Rough figures, taken from calculations and perturbed at random

| Formula | Space group | System | Functional | Remark | Result |
|---|---|---|---|---|---|
| HfSiO4 | I41/amd | Al on Si's site next to N on O's site | approximate HSE06 | Al_Si–N_O(+4) has rearranged away from the named sites | transition level above valence band (+4/+3) 1.74 eV |
| monoclinic HfO2 | P21/c | C on O's site next to interstitial Li | approximate HSE06 | - | binding energy (positive if they attract) (C_O(-2) + Li_i(+1) → C_O–Li_i(-1)) 0.73 eV |
| GaInO4Zn | P2/m, monoclinic | complex of H in an interstitial position and a Zn antisite on the Ga site, atomically ordered alloy | approximate HSE06 | - | binding energy (positive if they attract) (Zn_Ga(-1) + H_i(+1) → Zn_Ga–H_i(0)) 0.47 eV |
| diamond cubic Si | - | complex of F in an interstitial position and substitutional As | approximate HSE06 | - | binding energy (positive if they attract) (As_Si(+1) + F_i(+1) → As_Si–F_i(+2)) -0.93 eV |
| beta-Ga2O3 | C2/m, monoclinic | complex of S substituting for O and Be substituting for Ga | approximate HSE06 | S_O(+4) may not be converged; the host may rearrange around S_O(+4) | binding energy (positive if they attract) (Be_Ga(-1) + S_O(+4) → Be_Ga–S_O(+3)) 2.97 eV |
| wurtzite GaN | P63mc | Cd on Ga's site next to Si on Ga's site | approximate HSE06 | - | binding energy (positive if they attract) (Cd_Ga(0) + Si_Ga(+1) → Cd_Ga–Si_Ga(+1)) 0.27 eV |
| alpha-Al2O3 | R-3c, rhombohedral | complex of Ge substituting for Al and Ga substituting for Al | approximate HSE06 | - | binding energy (positive if they attract) (between neutral defects) 0.09 eV |
| ordered Hf0.5Zr0.5O2 | Pc, monoclinic | complex of C substituting for O and Al substituting for Zr, atomically ordered alloy | approximate HSE06 | - | transition level below conduction band (+3/0) 2.44 eV |
| cubic O3Y2 | Ia-3, cubic | complex of a vacancy on the O sublattice and Ge substituting for Y | approximate HSE06 | - | binding energy (positive if they attract) (between neutral defects) 2.33 eV |
| 2H-WSe2 | P63/mmc | Re on W's site next to a vacancy of Se | approximate HSE06 | the donor level of Re_W is probably too deep | binding energy (positive if they attract) (Re_W(+1) + v_Se(0) → Re_W–v_Se(+1)) -0.12 eV |
| bixbyite In2O3 | Ia-3, cubic | V_In-mediated Fe_In diffusion, charge state -3, unpaired electrons: 5 | approximate HSE06 | - | migration barrier (in all three dimensions) 1.52 eV |
| rutile O2Sn | P4_2/mnm, tetragonal | complex of a vacancy on the Sn sublattice and F substituting for O | approximate HSE06 | F_O–v_Sn(+2) can rearrange into a lower defect; the host may rearrange around F_O–v_Sn(+2); a lower state of F_O–v_Sn(+2) may be missing; the host may rearrange around F_O–v_Sn(+1); F_O–v_Sn can rearrange into a lower defect | transition level above valence band (+2/+1) 1.07 eV |
| 4H-CSi | - | complex of a vacancy on the Si sublattice and Ga substituting for Si | approximate HSE06 | Ga_Si–v_Si(-4) may not be converged; Ga_Si–v_Si can rearrange into a lower defect | transition level below conduction band (-3/-4) 0.14 eV |
| β-N4Si3 | P6_3/m, hexagonal | B diffusing interstitially, charge state +1 | approximate r2SCAN | - | migration barrier (along [0 0 1]) 0.97 eV |
| ZB AsGa | - | complex of Se substituting for As and O substituting for As | approximate HSE06 | the host may rearrange around O_As–Se_As(0); the host may rearrange around O_As(-1) | binding energy (positive if they attract) (Fermi level at the conduction band's bottom) 0.81 eV |
| baddeleyite (O2Zr) | - | complex of Ge substituting for Zr and Cl substituting for O | approximate HSE06 | - | binding energy (positive if they attract) (between neutral defects) 2.26 eV |